ML-r2SCAN+rVV10 gives tetragonal FeMgSb (#129) a bulk elastic modulus of 72 GPa.
ML-r2SCAN+rVV10 predicts that orthorhombic GaPSi (#44) has a bulk elastic modulus of 92 GPa.
ML-r2SCAN+rVV10 predicts that rhombohedral Bi₁₀Sb₂Sr₅Y₃ (#166) has a bulk elastic modulus of 44 GPa.
ML-r2SCAN+rVV10 gives rhombohedral As₂PdSe₂ (#166) a bulk elastic modulus of 48 GPa.
ML-DFT-r2SCAN predicts that orthorhombic Bi₆O₁₃Sr₄ (#38) has a bulk elastic modulus of 51 GPa.
ML-DFT-r2SCAN gives hexagonal GaMg₆Zn₃ (#186) a bulk elastic modulus of 52 GPa.
ML-r2SCAN+rVV10 gives K2O (P63/mmc) a bulk elastic modulus of 27 GPa.
ML-r2SCAN+rVV10 predicts that monoclinic (C₆H₁₆O₂N₂)(HP₂O₆)(PO₃) (#4) has a bulk elastic modulus of 23 GPa.